crystal; symmetry; functional; Δn(589 nm)
hexagonal Cs1 Nb1 Te2; P63/mmc; ML-r2SCAN shifted to the HSE06 gap; 1.0
monoclinic Hf3 O7; P21/c; ML-r2SCAN+rVV10 shifted to the HSE06 gap; 0.11
MnTiPuO6; P-31c; ML-r2SCAN+U shifted to the HSE06 gap; 0.22
triclinic K1 Na1 O5 Si2; P-1; ML-r2SCAN+rVV10 shifted to the HSE06 gap; 0.015